Estimates for ideal, clean interfaces

- Pm-3m YPt3(111) on Pm-3m CuAu3(110): ML-estimated r2SCAN+rVV10 work of separation 2.8 J/m2
- TmIn3(110)/Ta2AlC(0001) interface: ML-estimated r2SCAN+rVV10 work of separation 3.2 J/m2
- LiAlSi(100)/MgSiAs2(101) interface: ML-estimated r2SCAN+rVV10 work of separation 1.6 J/m2
- Pnma Nb2C(011) on Fm-3m Ag(111): ML-estimated r2SCAN+rVV10 work of separation 2.1 J/m2
- P-3m1 Sm2O2S(01-11) on Fm-3m LaN(100): ML-estimated r2SCAN+rVV10 work of separation 1 J/m2
- ZnSnAs2(110)/cubic GeTe(110) interface: ML-estimated r2SCAN+rVV10 work of separation 0.8 J/m2
- Sn(100)/BaMg2P2(10-11) interface: ML-estimated r2SCAN+rVV10 (remark: this method failed a lab check: work of separation) work of separation 0.7 J/m2
- Ru2Si(001)/TcP3(100) interface: ML-estimated r2SCAN+rVV10 (remark: this method failed a lab check: work of separation) work of separation 2.9 J/m2
- NdPt2(100)/ErMg(100) interface: ML-estimated r2SCAN+rVV10 work of separation 3.7 J/m2
- Ir3Si4(100)/BaTe2(101) interface: ML-estimated r2SCAN+rVV10 (remark: this method failed a lab check: work of separation) work of separation 1.6 J/m2
- R3m MoS2(0001) on Fm-3m K2PdCl6(100): ML-estimated r2SCAN+rVV10 work of separation 0.2 J/m2
- Nb5N6(10-10)/HfW2(100) interface: ML-estimated r2SCAN+rVV10 work of separation 4.9 J/m2
- Pt2Si(100)/tetragonal GeO2(110) interface: ML-estimated r2SCAN+rVV10 (remark: this method failed a lab check: work of separation) work of separation 1 J/m2
- HfO2(010) [Pbca]/NaF(100) interface: ML-estimated r2SCAN+rVV10 work of separation 0.8 J/m2
- Nb(110)/CoCr2O4(100) interface: ML-estimated r2SCAN+rVV10 (remark: this method failed a lab check: work of separation) work of separation 3.8 J/m2
- RuSi(110)/GdTaO4(11-1) interface: ML-estimated r2SCAN+rVV10 work of separation 0.8 J/m2